Rough figures, taken from calculations and perturbed at random

compound  space group  case  functional  remark  result
c-BN  -  S on N's site next to interstitial H  approximate HSE06  -  binding energy for all-neutral constituents 3.77 eV
monoclinic HfO2  -  extra O atom between lattice sites paired with one S atom in place of a host O atom at nearest-neighbour distance  approximate HSE06  -  energy released by the reaction S_O(0) + O_i(-2) → S_O–O_i(-2) 0.37 eV
wurtzite GaN  P63mc  Mn substituting for Ga as a nearest neighbour of the F_N substitutional defect  approximate HSE06  -  binding energy of the pair in charge state +1 1.92 eV
β-Si3N4  P63/m  complex of a germanium atom occupying a silicon site and magnesium in place of one silicon atom  approximate HSE06  -  neutral binding energy -0.09 eV
wurtzite AlN  P63mc  nearest-neighbor pair of a Li atom occupying an Al site and a Ga_Al substitution  approximate HSE06  -  binding energy, neutral complex from neutral partners -0.08 eV
zinc-blende CdTe  F-43m  Ag_Cd-Cl_Te complex  approximate HSE06  -  pair binding energy at total charge 0 0.58 eV
4H-SiC  -  B_Si substitutional defect adjacent to S occupying one C site  approximate HSE06  -  neutral complex dissociation energy 4.32 eV
bixbyite Y2O3  -  O_i interstitial beside Ge replacing an Y atom  approximate HSE06  the host may rearrange around Ge_Y–O_i(+3)  binding energy with the Fermi level at the host's own trapped hole's level 0.43 eV
sapphire (Al2O3)  -  F on O's site next to La on Al's site  approximate HSE06  -  reaction energy gain for F_O(-1) + La_Al(0) → F_O–La_Al(-1) 1.72 eV
zinc-blende AlAs  F-43m  nearest-neighbour configuration of a vacancy on the Al sublattice and substitutional C on the As site  approximate HSE06  C_As–v_Al(0) can rearrange into a lower defect; C_As–v_Al can rearrange into a lower defect; v_Al(+1) can rearrange into a lower defect; v_Al can rearrange into a lower defect  binding energy (positive if they attract) (C_As(-1) + v_Al(+1) → C_As–v_Al(0)) 0.12 eV
quartz-type GeO2  -  P on the Ge site next to Si replacing a Ge atom  approximate HSE06  -  binding energy at E_F = mid-gap -0.12 eV
diamond cubic Si  Fd-3m  As on Si's site next to a vacancy of Si  approximate HSE06  -  binding energy (positive if they attract) (As_Si(+1) + v_Si(-1) → As_Si–v_Si(0)) 1.33 eV
hexagonal La2O3  -  Ge substituting for La next to an O_i interstitial  approximate HSE06  the host may rearrange around O_i(+2)  binding energy (positive if they attract) (Ge_La(+1) + O_i(+2) → Ge_La–O_i(+3)) 0.12 eV
HfZrO4  Pc  nearest-neighbour configuration of Ti on the Hf sublattice and a single N atom replacing O, an ordered alloy  approximate HSE06  -  pair binding energy at total charge +3 1.61 eV
zinc-blende InP  -  P on In's site next to Se on P's site  approximate HSE06  -  binding energy for E_F pinned at the conduction band's bottom 0.9 eV
crystalline InGaZnO4, with Ga and Zn ordered in rows  -  nearest-neighbor pair of Si on the Ga site and F in place of one O atom  approximate HSE06  -  binding energy of the +2 complex -0.51 eV